Estimated by a model fitted to DFT

| formula | space group | case | theory | remark | result |
|---|---|---|---|---|---|
| zinc-blende GaAs | - | first-neighbour pair formed by Mg occupying one Ga site and one Mg atom in place of a host Ga atom | ML-estimated HSE06 | shallow levels aren't counted | transition level above valence band (-1/-2) 0.27 eV |
| α-Al2O3 | - | Li substituting for Al and the La_Al substitutional defect side by side | ML-HSE06 | - | binding energy (positive if they attract) (between neutral defects) 1.46 eV |
| silicon | - | nearest-neighbor pair of a Na interstitial and an As atom occupying a Si site | ML-estimated HSE06 | - | energy gain upon As_Si(+1) + Na_i(+1) → As_Si–Na_i(+2) -0.46 eV |
| monoclinic Ga2O3 | - | Ca_Ga-Cu_i complex | surrogate HSE06 | - | fixed-charge binding energy for Ca_Ga(0) + Cu_i(+2) → Ca_Ga–Cu_i(+2) 0.53 eV |
| zinc-blende InP | F-43m | nearest-neighbour configuration of Al at a site normally held by In and Ga substituting for P | estimated HSE06 | - | energy gain upon Al_In(0) + Ga_P(0) → Al_In–Ga_P(0) 0.22 eV |
| SiC | P63mc | Sr on Si moving with a neighbouring V_Si with charge -4, 4H | estimated r2SCAN | - | activation energy for migration 3.7 eV |
| beta-Si3N4 | - | B on Si's site next to interstitial Cr | ML-HSE06 | - | E_B (neutral) 4.17 eV |
| hexagonal BN | - | Li_B substitutional defect as a nearest neighbour of B substituting for N | surrogate HSE06 | shallow levels aren't counted | 0/-1 level relative to the VBM 3.28 eV |
| α-GaN | - | complex of an extra Cr atom between lattice sites and Ag substituting for Ga at nearest-neighbour separation | estimated HSE06 | shallow levels aren't counted | 0/-1 ionization level above the VBM 2.83 eV |
| baddeleyite-type HfO2 | - | nearest-neighbor pair of Nb at a Hf site and substitutional In on the Hf sublattice | ML-predicted HSE06 | shallow levels aren't counted | thermodynamic charge transition level (0/-1) from the valence band 4.02 eV |
| HfZrO4 | Pc | B migration by the interstitial mechanism, ordered ferroelectric, charge +1 | ML-predicted r2SCAN | - | migration barrier 1.24 eV |
| alpha-SnO | P4/nmm | single W atom replacing Sn next to the Mn_i defect | ML-HSE06 | - | binding energy for W_Sn(0) + Mn_i(+1) → W_Sn–Mn_i(+1) 0.66 eV |
| Ge-I | - | substitutional Ga neighboring interstitial vanadium | ML-estimated DFT-HSE06 | shallow levels aren't counted | E(+/0) - E_VBM 0.56 eV |
| zinc-blende GaP | - | +4 state of Mo interstitial | ML-estimated HSE06 | - | migration barrier 1.92 eV |
| wurtzite AlN | - | O_N-Se_N pair | estimated HSE06 | - | Fermi-level-dependent binding energy at the conduction band's bottom 1.01 eV |
| C | Fd-3m | P-on-C substitution in the first coordination shell of Co at an interstitial site | estimated HSE06 | - | binding energy in the neutral charge state 1.89 eV |